TaSn2Sc(BO3)4 [C2], at 300 K by ML-r2SCAN meta-GGA -> median phonon lifetime (heat-carrying modes) 4.06 ps
Nb3Ir [Immm] by ML-r2SCAN meta-GGA -> d(log moment)/d(log volume) 6.03
Sr4H2I5Br [R-3m] by ML-r²SCAN+rVV10 -> estimated smallest direct gap including spin–orbit coupling (SOC) 4.12 eV
Ni7SbBi2N2 [I4/mmm] by ML-r2SCAN meta-GGA -> CIELAB lightness L* 78.9
Y2InGaPd4 [Pm] by ML-r2SCAN meta-GGA -> Young modulus 91 GPa
TiO(SeO4) [P4/n], at 300 K by ML-r²SCAN+U+rVV10 -> lattice thermal diffusivity (D_lat) 2.68 mm²/s
SrPb2(LuO3)2 [P-3] by ML-r²SCAN+rVV10 shifted to the HSE06 gap -> estimated optical absorption onset relative to Eg 0.306 eV
Nb(110) coating on Ta-terminated TaN(10−12) (tungsten carbide structure) by ML-r²SCAN+rVV10 (remark: this method failed a lab check) -> work of adhesion Wad (at most 2γ_metal) 4.07 J/m²